Estimated by a model fitted to DFT

ML-predicted HSE06 predicts that a vacancy left by a missing Ga atom as a nearest neighbour of a vacancy on the Ga sublattice in CuAu-type InGaAs2 (an ordered alloy) has a binding energy evaluated at the conduction band's bottom of -0.14 eV.

ML-HSE06 predicts that the In vacancy paired with a single Zn vacancy at nearest-neighbour distance in InGaZnO4 (P2/m) (an ordered alloy) has a pair binding energy (v_In(-2) + v_Zn(-2) → v_In–v_Zn(-4)) of -0.73 eV.

ML-HSE06 predicts that the Zn_W-O_i pair in bulk 2H-WS2 has a binding energy of the 0 complex of 0.65 eV.

estimated HSE06 gives W on Hf's site next to W on Hf's site in monoclinic HfO2 a binding energy (positive if they attract) (W_Hf(-1) + W_Hf(-1) → W_Hf–W_Hf(-2)) of 0.15 eV.